Surrogate-model predictions for known or invented materials (not first-principles results)

According to ML-HSE06+SOC, the InAlAs (In content 18.75%)–GaAsP (P content 12.5%) heterointerface, pseudomorphic on AlAs0.3125Sb0.6875(001) (remark: this method failed a lab check) has an electron barrier from the first layer into the second of -0.54 eV.
At the ML-r2SCAN level, the (311) surface of YMnCu4 (space group F-43m) shows a surface energy of 1.54 J/m2.
At the ML-r2SCAN level, La3Hf3In3CoBPt2 (space group P63mc) shows a plasma frequency of 1.87 eV.
According to ML-r2SCAN, RbNiAuO6 (space group P2/m) (at T = 300 K) has an isotopically pure lattice thermal conductivity of 5.9 W/(m K).